amorphous Al50Ba24Hf18La8 oxynitride with 5% N was studied in ML-r2SCAN+rVV10 (remark: a learned potential made the glass), where its energy of formation equals -3.27 eV per atom.
amorphous Y68Zr32 oxide was studied in ML-r2SCAN+rVV10 (remark: a learned potential made the glass), where its energy of formation equals -3.77 eV per atom.
Within ML-r2SCAN+rVV10, amorphous Zn35Mg25Sn23In17 oxide (remark: a learned potential made the glass) is found to have an energy of formation of -1.94 eV per atom.
Within ML-r2SCAN+rVV10, amorphous Mo64Si28Al8 oxynitride with 28% N (remark: a learned potential made the glass) is found to have an energy of formation of -2.08 eV per atom.